Machine-learning estimates, not calculations

1. rutile germanium dioxide [P4₂/mnm], sulfur hopping between interstitial positions, charge state +2: surrogate r2SCAN migration barrier 1.47 eV
2. zinc-blende GaAs [F-43m], interstitial F next to interstitial Li: estimated HSE06 association energy for p-type limit, EF = Ev (energy released on pairing) 0.11 eV
3. 2H-aluminum nitride, Y_Al-As_N: surrogate HSE06 association energy for (As_N-Y_Al)⁴⁺ from As_N³⁺ + Y_Al¹⁺ (energy released on pairing) 0.96 eV
4. Si2N2O [Cmc21], Ta on Si's site next to interstitial Be: estimated HSE06 (remark: shallow levels aren't counted) (3+/1+) level relative to the valence band maximum 2.4 eV
5. 4H-silicon carbide [P6₃mc], Si_C-Mg_Si: estimated HSE06 (remark: shallow levels aren't counted) (5+/3+) level relative to the valence band maximum 0.1 eV
6. ZnTe [F-43m], I migration by the vacancy mechanism, zinc-blende, on Te's site, paired with a vacancy of Te, charge +3: ML-r2SCAN migration barrier 1.5 eV
7. monoclinic ZrO2 [P21/c], K on Zr's site next to interstitial Li: surrogate HSE06 (remark: shallow levels aren't counted) (2+/0) level relative to the valence band maximum 0.87 eV
8. wurtzite GaN [P63mc], Si on N's site next to a vacancy of Ga: surrogate HSE06 association energy for (Si_N-V_Ga)⁴⁺ from Si_N³⁺ + V_Ga¹⁺ (energy released on pairing) 7.74 eV
9. HfO2 [Pca21], N on O's site next to Sc on Hf's site: ML-predicted HSE06 association energy for (N_O-Sc_Hf)⁰ from N_O¹⁺ + Sc_Hf¹⁻ (energy released on pairing) 0.36 eV
10. wurtzite zinc oxide [P6₃mc], N_O-C_Zn: surrogate HSE06 association energy for neutral defects (energy released on pairing) 3.2 eV
11. zinc-blende SiGe, Cᵢ-Be_Si, chemically ordered alloy: ML-predicted HSE06 association energy for (Be_Si-Cᵢ)¹⁻ from Be_Si²⁻ + Cᵢ¹⁺ (energy released on pairing) 1.33 eV
12. α-germanium, F_Ge-C_Ge: ML-estimated HSE06 (remark: shallow levels aren't counted) (0/1−) level relative to the valence band maximum 0.59 eV
13. 2H-molybdenum disulfide [P6₃/mmc], Kᵢ-Hᵢ: surrogate HSE06 association energy for (Hᵢ-Kᵢ)⁰ from Hᵢ¹⁻ + Kᵢ¹⁺ (energy released on pairing) 0.78 eV
14. diamond (carbon), Feᵢ-P_C: ML-HSE06 association energy for EF = Ev + Eg/2 (energy released on pairing) -0.81 eV
15. corundum (alumina), Oᵢ-C_O: ML-estimated HSE06 (remark: shallow levels aren't counted) (4+/3+) level relative to the valence band maximum 1.75 eV
16. zinc-blende ZnS, V_S-Se_S: surrogate HSE06 association energy for p-type limit, EF = Ev (energy released on pairing) -0.12 eV
17. 2H-tungsten diselenide, W_Se-C_W: ML-predicted HSE06 association energy for p-type limit, EF = Ev (energy released on pairing) 0.43 eV
18. calcium fluoride [Fm-3m], Mg_Ca-Hf_Ca: ML-estimated HSE06 association energy for neutral defects (energy released on pairing) 0.31 eV
19. cubic BAs [F-43m], vacancy of B next to interstitial Na: ML-HSE06 association energy for neutral defects (energy released on pairing) 2.48 eV
20. α-quartz silica [P3₂21], strontium hopping between interstitial positions, charge state +2: ML-r2SCAN migration barrier 0.4 eV
21. diamond cubic silicon, Siᵢ-Fᵢ: ML-HSE06 association energy for EF = Ev + Eg/2 (energy released on pairing) 1.8 eV
22. tetragonal strontium titanate [I4/mcm], Si_Ti-Cu_Sr: estimated HSE06 association energy for Fermi level at the host's own trapped hole's level (energy released on pairing) 0.15 eV
23. zinc-blende aluminum arsenide [F-43m], zirconium hopping between interstitial positions, charge state +1: ML-estimated HSE06 migration barrier 2.27 eV
24. rutile titanium dioxide [P4₂/mnm], iron hopping between interstitial positions, charge state 0: surrogate r2SCAN migration barrier 0.58 eV